{"formula": "GaN(000-1)/Mo3P interface", "xc": "ML-r²SCAN with HSE06 band edges", "remark": "this method failed a lab check", "n-type Schottky barrier [eV]": 0.77}
{"formula": "monoclinic Rh3Ni2S2(001) surface", "sg": "C2/m, #12", "xc": "ML-RPBE", "DFT-RPBE adsorption energy E_ads of H [eV]": -0.11}
{"formula": "Sr2MgMoO6", "sg": "P21/c", "case": "Cd on O's site", "xc": "ML-r²SCAN with HSE06 band edges", "remark": "further charges may be stable", "ε(-1/0) − Ev [eV]": 3.30}
{"formula": "cubic SrTi", "sg": "Pm-3m, #221", "xc": "ML-r²SCAN", "rigidity modulus [GPa]": 16.4}